Learned estimates of DFT results for possibly hypothetical materials (not simulated directly):

MoO2(010) (P21/c)/In6WO12(0001) (R-3) / ML-r²SCAN+rVV10 with HSE06 band edges (remark: this method failed a lab check) / n-SBH 0.4 eV
Mg(0001) (P63/mmc)/Er2O2Se(01-11) (P-3m1) / ML-r²SCAN+rVV10 with HSE06 band edges (remark: this method failed a lab check; 4f levels left out) / n-SBH 0.8 eV
LaRu2(110) (Fd-3m)/SrTe(100) (Fm-3m), lattice match 2 / ML-r²SCAN+rVV10 with HSE06 band edges (remark: this method failed a lab check) / n-SBH 0.5 eV
NbGe2(0001) (P6222)/InGaP2(100) (P-4m2) [zincblende (110)], lattice match 2 / ML-r²SCAN+rVV10 with HSE06 band edges (remark: this method failed a lab check) / n-SBH 0.9 eV
P42/mnm TaO2(100) on P42/mnm GeO2(100) / ML-r²SCAN+rVV10 with HSE06 band edges (remark: this method failed a lab check) / n-SBH 0.0 eV
Au(111) (Fm-3m)/ZnF2(110) (P42/mnm) / ML-r²SCAN+rVV10 with HSE06 band edges (remark: this method failed a lab check) / n-SBH 1.4 eV
I4/m Ta4N5(100) on P-3m1 La2O2S(0001) / ML-r²SCAN+rVV10 with HSE06 band edges (remark: this method failed a lab check) / n-SBH 0.8 eV
Ti8C5(01-12) (R-3m)/GeO2(100) (P42/mnm) / ML-r²SCAN+rVV10 with HSE06 band edges (remark: this method failed a lab check) / n-SBH 0.0 eV
C(0001) (P63/mmc)/AlInP2(112) (P-4m2) [zincblende (110)] / ML-r²SCAN+rVV10 with HSE06 band edges (remark: this method failed a lab check) / n-SBH 0.9 eV
TiAlN2(001) (P4/mmm) [rock salt (100)]/BN(0001) (P63/mmc) / ML-r²SCAN+rVV10 with HSE06 band edges (remark: this method failed a lab check) / n-SBH 0.8 eV
Pm-3m YbIn(100) on I-42d CuPN2(110) / ML-r²SCAN+rVV10 with HSE06 band edges (remark: this method failed a lab check) / n-SBH 2.0 eV
TbHg(110) (Pm-3m)/SrS(100) (Fm-3m) / ML-r²SCAN+rVV10 with HSE06 band edges (remark: this method failed a lab check; 4f levels left out) / n-SBH 0.3 eV